Surrogate-model predictions

{"formula": "Ga₂O₃(011̄2) (R3̄c) on AgScO₂(0001) (R3̄m)", "xc": "surrogate r²SCAN+rVV10", "interfacial work of separation [J/m²]": 1.1}
{"formula": "FeRh(100) (Pm3̄m) on Mo₂B(001) (I4/mcm)", "xc": "surrogate r²SCAN+rVV10", "interfacial work of separation [J/m²]": 4.54}
{"formula": "C2/m Ni3Sn4(100) on P63/mmc V2AlC(0001)", "xc": "surrogate r²SCAN+rVV10", "interfacial work of separation [J/m²]": 3.78}
{"formula": "P6/mmm LaGa2(0001) on P63/mmc Ta4AlC3(0001)", "xc": "surrogate r²SCAN+rVV10", "interfacial work of separation [J/m²]": 3.65}
{"formula": "NiTe₂(0001) (P3̄m1) on WB₂(0001) (P6₃/mmc)", "xc": "surrogate r²SCAN+rVV10", "interfacial work of separation [J/m²]": 2.58}
{"formula": "Fm-3m Ir(110) on Pm-3m TiIr3(111)", "xc": "surrogate r²SCAN+rVV10", "interfacial work of separation [J/m²]": 5.27}
{"formula": "Er(101̄0) (P6₃/mmc) on V₃Sn(100) (Pm3̄n)", "xc": "surrogate r²SCAN+rVV10", "interfacial work of separation [J/m²]": 3.02}
{"formula": "Im-3m Fe(100) on Fd-3m LaNi2(110)", "xc": "surrogate r²SCAN+rVV10", "interfacial work of separation [J/m²]": 3.22}
{"formula": "P4/mmm FePt(101) on Fd-3m SrPd2(111)", "xc": "surrogate r²SCAN+rVV10", "interfacial work of separation [J/m²]": 2.36}
{"formula": "Ba(110) on MgCO3(10−14) (calcite structure)", "xc": "surrogate r²SCAN+rVV10", "remark": "this method failed a lab check: a work of adhesion's change between two substrates", "interfacial work of separation [J/m²]": 0.69}
{"formula": "La₂O₃(0001) (P3̄m1) on SrGd₂O₄(001) (Pnma)", "xc": "surrogate r²SCAN+rVV10", "interfacial work of separation [J/m²]": 1.24}
{"formula": "YNi₂(111) (Fd3̄m) on Mo₂N(001) (I4₁/amd)", "xc": "surrogate r²SCAN+rVV10", "interfacial work of separation [J/m²]": 2.99}
{"formula": "Mo₃Ga(100) (Pm3̄n) on TiRe(100) (Pm3̄m)", "xc": "surrogate r²SCAN+rVV10", "interfacial work of separation [J/m²]": 6.07}
{"formula": "Sr₂Ge(010) (Pnma) on Li₂Te(111) (Fm3̄m)", "xc": "surrogate r²SCAN+rVV10", "interfacial work of separation [J/m²]": 0.71}
{"formula": "RuP₂(001) (Pnnm) on 6H SiC(0001)B", "xc": "surrogate r²SCAN+rVV10", "interfacial work of separation [J/m²]": 3.58}
{"formula": "Ni(001) on Pd2Si(11−21) (Fe2P structure)", "xc": "surrogate r²SCAN+rVV10", "remark": "this method has passed no lab check, and failed one on pairs that react", "interfacial work of separation [J/m²]": 4.03}